Machine-learning estimates, not calculations

4H-SiC, complex of an extra N atom between lattice sites and one Ru atom in place of a host Si atom at nearest-neighbour separation by ML-HSE06 → binding energy for E_F pinned at the conduction band's bottom 0.64 eV
wurtzite ZnO, In-on-Zn substitution and the As-on-Zn substitution on neighbouring sites by ML-predicted HSE06 → energy released by the reaction As_Zn(+3) + In_Zn(+1) → As_Zn–In_Zn(+4) -1.4 eV
cubic ZnS, complex of scandium in place of one zinc atom and interstitial chromium by ML-HSE06 (remark: shallow levels aren't counted) → charge transition level (+1/0) below the conduction band minimum 0.63 eV
monoclinic ZrO2 (space group P21/c), complex of substitutional Ga on the O sublattice and a F interstitial by estimated HSE06 (remark: shallow levels aren't counted) → -1/-2 thermodynamic level below the CBM 1.63 eV
InGaZnO4 (space group P2/m), Al on the Zn sublattice as a nearest neighbour of one Sr atom in place of a host In atom, an ordered alloy by estimated HSE06 → binding energy associated with Al_Zn(+1) + Sr_In(0) → Al_Zn–Sr_In(+1) 0.1 eV
α-quartz SiO2, O at an interstitial site and Al occupying one Si site on neighbouring sites by ML-estimated HSE06 → reaction energy gain for Al_Si(0) + O_i(0) → Al_Si–O_i(0) 1.67 eV
fluorite CeO2, Hf on Ce's site next to a vacancy of O by ML-HSE06 (remark: shallow levels aren't counted) → transition level above valence band (+2/+1) 2.91 eV
rock-salt MgO, single Mg vacancy in the first coordination shell of C occupying one O site by estimated HSE06 (remark: shallow levels aren't counted) → position of the +4/+3 level above the VBM 0.96 eV
rhombohedral LaAlO3 (space group R-3c), V_Al-Mn_i pair by surrogate HSE06 → Fermi-level-dependent binding energy at mid-gap 2.89 eV
GeO2 (space group P3121), S_int carrying total charge -2, α-quartz by estimated r2SCAN → energy barrier for diffusion (excluding formation) 0.48 eV
β-Ga2O3, Mg on Ga's site next to Se on O's site by ML-HSE06 (remark: shallow levels aren't counted) → transition level below conduction band (+3/+1) 2.95 eV
C (space group Fd-3m), Cr interstitial carrying total charge 0, diamond-cubic by ML-estimated r2SCAN → migration barrier 2.87 eV
alpha-Al2O3, As substituting for Al paired with Fe on the Al site by estimated HSE06 → binding energy of the neutral pair 0.4 eV
BAs (space group F-43m), migration of interstitial H, zinc-blende, charge +1 by ML-estimated r2SCAN → hopping barrier for long-range diffusion 0.68 eV
alpha-GaN, vacancy on the Ga sublattice next to substitutional Y on the Ga site by estimated HSE06 → binding energy (positive if they attract) (Y_Ga(0) + v_Ga(0) → Y_Ga–v_Ga(0)) 0.57 eV
h-BN (space group P63/mmc), interstitial Co atom paired with B at a site normally held by N at nearest-neighbour distance by ML-estimated HSE06 → energy released by the reaction B_N(0) + Co_i(+1) → B_N–Co_i(+1) 2.44 eV
litharge-type SnO, C on Sn's site next to interstitial Be by surrogate HSE06 → neutral-state association energy 1.31 eV
Mo, Nb_Mo + V_Mo complex, bcc by ML-predicted r2SCAN → migration barrier 1.5 eV
diamond cubic Si (space group Fd-3m), complex of Ag substituting for Si and interstitial Cu by surrogate HSE06 → binding energy of the pair in charge state 0 0.99 eV
2H-MoS2 (space group P63/mmc), Na_Mo-P_Mo complex by ML-HSE06 → reaction energy gain for Na_Mo(-1) + P_Mo(-1) → Na_Mo–P_Mo(-2) 0.73 eV
wurtzite AlN, extra Li atom between lattice sites and a single H interstitial on neighbouring sites by ML-predicted HSE06 → binding energy for all-neutral constituents 4.19 eV
monoclinic HfO2, copper replacing a hafnium atom paired with substitutional lutetium on the hafnium sublattice by ML-estimated HSE06 → neutral-state association energy 1.02 eV
zircon-type ZrSiO4, Li on Si's site next to O on Si's site by ML-HSE06 → binding energy associated with Li_Si(-1) + O_Si(+1) → Li_Si–O_Si(0) 1.52 eV
zinc-blende GaAs (space group F-43m), Cd occupying one Ga site with a single O atom replacing As as its nearest neighbour by ML-estimated HSE06 (remark: shallow levels aren't counted) → ε(0/-2) − E_V 1.32 eV
zinc-blende InP (space group F-43m), extra, interstitial lithium atom beside a nitrogen atom occupying a phosphorus site by estimated HSE06 → binding energy in the neutral charge state 0 eV
Ni, Ru_Ni + V_Ni complex, fcc by ML-estimated r2SCAN → energy barrier for diffusion (excluding formation) 1.42 eV
fluorite-type CoSi2, Pt on the Si site paired with a Si vacancy by ML-estimated r2SCAN → energy barrier for diffusion (excluding formation) 2.07 eV
SnO2 (space group P42/mnm), strontium migration by the interstitial mechanism, rutile, charge +2 by ML-r2SCAN → migration enthalpy 0.69 eV
bixbyite In2O3, extra Ni atom between lattice sites adjacent to Ti at a site normally held by In by surrogate HSE06 (remark: shallow levels aren't counted) → transition level above valence band (+2/+1) 2 eV
Ge, vanadium at a substitutional site neighboring palladium at a substitutional site by ML-predicted HSE06 hybrid DFT → binding energy Eb for (Pd_Ge-vanadium_Ge)²⁻ formed from Pd_Ge¹⁻ + vanadium_Ge¹⁻ (> 0 is attractive) 0.6 eV
hafnon (HfSiO4), Be on Hf's site next to Zr on Si's site by ML-estimated HSE06 → complex binding energy for total charge +2 1.16 eV
sinoite (Si2N2O), Y-on-Si substitution paired with C at a site normally held by O at nearest-neighbour distance by ML-HSE06 → equilibrium binding energy at mid-gap -0.46 eV